Predictions of a model fitted to DFT for possibly hypothetical materials (not simulated directly)

Calculations on YNiCu2Pt [Imm2] with ML-DFT (r2SCAN) yield a longitudinal sound speed of 4.4 km/s.